# Neural-network predictions for known or invented materials (not calculations)

Compound & Space group & Theory & Reflectance (dip in reflectance) [%] \\
\hline
Mg6NiIr2 & P-3m1 & ML-r²SCAN & 46.1 \\
NdYTe$_{2}$ & R3m & ML-r²SCAN+rVV10 & 17.3 \\
ScRu2Sb & P4/mmm & ML-r²SCAN & 45.5 \\
La$_{12}$MgNi$_{6}$ & Im$\bar{3}$ & ML-r²SCAN+rVV10 & 49.7 \\
CaZn$_{2}$B$_{2}$ & P4/nmm & ML-r²SCAN & 39.9 \\
Sr2Zn5Sn & Cmcm & ML-r²SCAN & 50.3 \\
Y$_{3}$TaV$_{5}$Sn$_{2}$Rh$_{3}$ & P$\bar{3}$1m & ML-r²SCAN & 48.2 \\
Sc$_{4}$TiC$_{2}$Sb & P$\bar{6}$m2 & ML-r²SCAN & 34.6 \\
Hf$_{2}$Al$_{3}$NiPdAu$_{3}$ & I4/mmm & ML-r²SCAN & 44.3 \\
LaW & R$\bar{3}$m & ML-r²SCAN+rVV10 & 52.5 \\
ZrMnBP$_{2}$ & I$\bar{4}$m2 & ML-r²SCAN & 44.1 \\
In$_{6}$SnGe$_{3}$Bi$_{4}$ & Immm & ML-r²SCAN+rVV10 & 69.9 \\
Se$_{3}$Pt$_{2}$AgIn$_{3}$ & P$\bar{6}$2m & ML-r²SCAN & 35.9 \\
Sc$_{4}$Co$_{3}$Ru & P$\bar{3}$1m & ML-r²SCAN & 45.0 \\
Nb$_{3}$HfP$_{8}$ & Pmm2 & ML-r²SCAN & 44.6 \\
Ba$_{2}$Mn$_{2}$CoP$_{2}$Rh$_{3}$ & P2$_{1}$3 & ML-r²SCAN & 42.2 \\
Nb$_{2}$Rh$_{5}$Ta$_{4}$ & P$\bar{1}$ & ML-r²SCAN & 54.7 \\
Ni$_{2}$SrPd & P$\bar{4}$n2 & ML-r²SCAN & 47.7 \\
CaGe$_{2}$ & Cmmm & ML-r²SCAN & 43.9 \\
LaTiGa & P6$_{3}$/mmc & ML-r²SCAN & 51.0 \\
ZrCu$_{4}$Pd & F$\bar{4}$3m & ML-r²SCAN & 47.2 \\
Y$_{2}$InPt$_{2}$Au$_{9}$ & P2$_{1}$/m & ML-r²SCAN+rVV10 & 49.7 \\
Zr$_{6}$Si$_{5}$O & C2/m & ML-r²SCAN & 45.1 \\
La$_{2}$Mg$_{4}$Ge$_{3}$Sb & P$\bar{4}$m2 & ML-r²SCAN & 46.3 \\